Surrogate-model predictions

We ran estimated r2SCAN+rVV10 on Pmmn TaNi3(001) on P63/mmc Hf(10-10) and found that its interface separation energy is 4.71 J/m².
We ran estimated r2SCAN+rVV10 on fluorite-type DyH2 (111)/ZrSi2-type HfGe2 (010) and found that its interface separation energy is 2.28 J/m².